crystal & space group & functional & remark & estimated min. direct gap [eV] \\
\hline
Cu$_3$RbS$_2$ & P-3m1 & ML-GW (G₀W₀@r2SCAN) & - & 2.83 \\
IrSnO$_4$ & P4$_2$/mnm & ML-r2SCANh & - & 1.09 \\
KSbZrO4 & Pmma & ML-DFT-PBEsol & - & 2.64 \\
Sr4Ni3O10 & P21/c & ML-r2SCAN+U & - & 1.24 \\
Pd$_3$MoCu$_3$Pu$_3$O$_{15}$ & Cmmm & ML-r2SCANh & - & 1.14 \\
LaCa$_2$TlS$_4$ & I4/mmm & ML-r2SCAN+rVV10 & - & 1.49 \\
nickel rhodite & Pnma & ML-DFT-r2SCAN & - & 1.01 \\
potassium pyrophosphate & P6$_3$/mmc & ML-DFT-r2SCAN & - & 4.39 \\
Ba$_5$OSe$_4$ & R-3m & ML-DFT-HSE06 & - & 2.89 \\
Co$_2$FrF$_6$ & Imma & ML-DFT-HSE06 & - & 1.88 \\
Se13H13F2ClN2 & P-1 & ML-DFT-HSE06 & - & 2.52 \\
CrAs$_4$O$_{12}$ & P2$_1$ & ML-r2SCAN+U & - & 0.79 \\
Cs2NpAs2I4 & C2/m & ML-r2SCAN+U & - & 1.02 \\
RuMnHf$_3$CeO$_{12}$ & P2$_1$/c & ML-DFT-HSE06 & - & 1.70 \\
Na$_{28}$BaK$_8$Cs$_7$Sb$_{15}$ & P2$_1$/c & ML-r2SCAN+rVV10 & - & 1.08 \\
LaCoFrF$_6$ & Imma & ML-DFT-HSE06 & - & 4.83 \\
CoTlKCl$_4$ & P2$_1$/m & ML-r2SCAN+rVV10 & - & 2.73 \\
Rb4ZnCdSe2S2 & Cmmm & ML-DFT-HSE06 & - & 2.80 \\
Al$_5$V$_3$Be$_4$O$_{16}$ & C2/m & ML-DFT-HSE06 & - & 3.01 \\
WSiO$_4$ & I4$_1$/amd & ML-DFT-HSE06 & - & 2.82 \\
FeBi2Ta2O9 & Cmcm & ML-DFT-r2SCAN & - & 0.95 \\
Y5PdSe8 & I-4 & ML-DFT-HSE06 & - & 1.20 \\
Ag$_5$Al$_5$Be$_{10}$S$_{12}$O$_8$ & P4/nmm & ML-DFT-HSE06 & - & 2.54 \\
W$_3$Si$_2$O$_{13}$ & P-1 & ML-r2SCAN+U+rVV10 & - & 2.63 \\
InCaRaSbO$_6$ & P2$_1$ & ML-DFT-HSE06 & - & 3.35 \\
PuRb$_2$O$_2$Cl$_4$ & C2/m & ML-DFT-HSE06 & - & 2.87 \\
Ga$_3$InN$_4$ & Cm & ML-r2SCANh & - & 2.10 \\
C$_7$H$_{12}$O$_2$ & P2$_1$ & ML-DFT-HSE06 & - & 6.74 \\
TiY$_4$Ge$_3$O$_{14}$ & R-3m & ML-DFT-HSE06 & - & 4.89 \\
Cs$_2$SmReN$_4$ & Pmn2$_1$ & ML-DFT-r2SCAN & 4f levels left out & 2.45 \\
Zn$_4$TlSb$_3$O$_{12}$ & R3 & ML-DFT-r2SCAN & - & 2.62 \\
ZnBePN3 & P-1 & ML-DFT-HSE06 & - & 5.60 \\